Surrogate-model predictions for known or invented materials.

[ML-r2SCAN+rVV10] Ba3CaFe3GaLa2Pt2 (space group R3m): modulus of rigidity (G) = 9.2 GPa
[ML-r2SCAN, from the Fermi surface] Ge2IrZr6 (space group P-62m): ⟨ω_p⟩ = 3.40 eV
[ML-DFT-r2SCAN] CoMnNiZn (space group F-43m): E_f = -0.16 eV atom⁻¹
[ML-r2SCAN+rVV10 with HSE06 band edges] P-3m1 Mg3Sb2(10-11) on P63/mmc InSe(0001), fit 2: VBO (Mg3Sb2 − InSe) = 1.62 eV
[ML-DFT-r2SCAN] Hf4P5Sc (space group R-3m): bulk modulus B = 140 GPa
[ML-r2SCAN+rVV10] As2Ba4O (space group I4/mmm), As–Ba exchange defect, charge: 0: antisite pair formation energy (nearby sites) = 5.62 eV
[ML-r2SCAN+U] GaMn2O8Sn2 (space group P-1): bulk modulus B = 151 GPa
[ML-r2SCAN+rVV10] a-Si22.9P6.5Ge2.9O67.7 (remark: a learned potential made the glass): density ρ = 2.43 g cm⁻³
[ML-DFT-r2SCAN] LiPrSb (space group P4/nmm), (211)-oriented surface: surface energy = 0.81 J/m^2
[ML-r2SCAN+rVV10 with HSE06 band edges] Ti(0001)/BN(0001) (layered boron nitride type) interface: electron Schottky barrier = 2.60 eV
[ML-r2SCAN+rVV10] 1L SnSe2 supported on Ta2Se: unrelaxed W_sep = 0.45 J/m^2
[ML-DFT-r2SCAN] Ba6Cu6Pb3Sb2Se32Sr3Tb6 (space group R3): κ_L (avg., isotopically pure, 300 K, r2SCAN-BTE) = 0.47 W/m·K